Neural-network predictions for known or invented materials:

ML-r²SCAN+D3 predicts that glassy Ge0.21As0.22Se0.44S0.13 (remark: a learned potential made the glass) has a predicted gap without tail states of 1.7 eV.
ML-r2SCAN predicts that a (10-11)-oriented dititanium nitride surface [P-31m] has a surface energy of 2.6 J/m².
ML-HSE06+SOC predicts that the interface of In0.1875Al0.0625Ga0.75As with GaP, (110) orientation, at the in-plane lattice constant of GaP (remark: this method failed a lab check) has a hole barrier from the first layer into the second of 0.9 eV.
ML-DD-RSH-CAM predicts that a S vacancy in MgSb2Se2S2 [P6_3mc] (remark: further charges may be stable) has a transition level above valence band (+1/0) of 0.8 eV.
ML-HSE06 predicts that Bi2In4O9 [Pbam] has an electronic permittivity of 4.3.
ML-r2SCAN predicts that Sr4Al6CrO16 [P2_12_12] has a shear modulus of 42 GPa.
ML-r²SCAN+rVV10 with HSE06 band edges predicts that the P-3m1 TiS2(0001)/F-43m InAs(110) heterojunction has a valence offset (film less substrate) of -0.1 eV.
ML-r²SCAN+rVV10 with HSE06 band edges predicts that Mo(110) on LiF(110) (rock salt structure) has an electron barrier of 5.4 eV.
ML-r²SCAN+rVV10 predicts that amorphous Ge35In34Si31 (remark: a learned potential made the glass) has a density of 5.5 g/cm³.
ML-r2SCAN predicts that K2CdSiO4 [I-4] has a bulk modulus of 60 GPa.
ML-r2SCAN predicts that a (102)-oriented Mg6Al2Zn7Pd7Rh2 surface [Aea2] has a surface energy of 1.3 J/m².
ML-r2SCAN gives MoPtSb [Fddd] a formation energy of -0.1 eV per atom.